Approximate values from a learned model (not calculations).

Within ML-r²SCAN, monoclinic Mg3Ni2Sr [C2/m, #12] is found to have a reflectance at 650 nm of 65 %.
Within ML-r²SCAN, Sc6Ge6As15Pt8W3 [Pbam] is found to have a reflectance at 650 nm of 50 %.
Within ML-r²SCAN, tetragonal AlAu2Ni2Zn [P4/mmm, #123] is found to have a reflectance at 650 nm of 60 %.
Within ML-r²SCAN, orthorhombic Mo4VW3 [Pmmm, #47] is found to have a reflectance at 650 nm of 59 %.
Within ML-r²SCAN, tetragonal FeORhZr2 [P4/mmm, #123] is found to have a reflectance at 650 nm of 52 %.
Within ML-r²SCAN, monoclinic Au2BaZn2 [P21/m, #11] is found to have a reflectance at 650 nm of 65 %.
Ti3HBi2 [Immm] was studied in ML-r²SCAN, where its reflectance at 650 nm equals 49 %.
Within ML-r²SCAN, tetragonal GaPt2Zr [P4/mmm, #123] is found to have a reflectance at 650 nm of 52 %.
Within ML-r²SCAN, YCu4P2 [R-3m] is found to have a reflectance at 650 nm of 48 %.
Hf8Sn2C3N3 [P-3m1] was studied in ML-r²SCAN, where its reflectance at 650 nm equals 58 %.
Within ML-r²SCAN, cubic Ba2O6PbPt [Fm-3m, #225] is found to have a reflectance at 650 nm of 23 %.
Within ML-r²SCAN, tetragonal Al2MgSn2 [P4/mbm, #127] is found to have a reflectance at 650 nm of 76 %.
Ti5AlB8 [P63/mmc] was studied in ML-r²SCAN, where its reflectance at 650 nm equals 52 %.
tetragonal Al2SeZr [P4mm, #99] was studied in ML-r2SCAN+rVV10, where its reflectance at 650 nm equals 51 %.
Within ML-r²SCAN, orthorhombic BiHf3 [Cmcm, #63] is found to have a reflectance at 650 nm of 53 %.
monoclinic Ba2In3Mg4 [C2/m, #12] was studied in ML-r²SCAN, where its reflectance at 650 nm equals 62 %.